The (211) surface of Y4IrIn (space group F-43m) was studied in ML-r2SCAN, where its surface energy equals 1.21 J/m2.
Within ML-r2SCAN with HSE06 band edges, the YRh2–AlN (0001) interface (remark: this method failed a lab check) is found to have a barrier height Φ_Bn of 3.09 eV.
Within ML-r2SCAN, the (116) surface of Sr3Pd2Ga3 (space group I-4m2, #119) is found to have a surface energy of 0.72 J/m2.
Within ML-r2SCAN, the (100) surface of PrMnNi4 (space group F-43m, #216) is found to have a surface energy of 1.69 J/m2.